Task: estimate the ML-DFT-r2SCAN result for LaPd5Ag4 [P4/mmm].
Answer: shear modulus of elasticity 35.2 GPa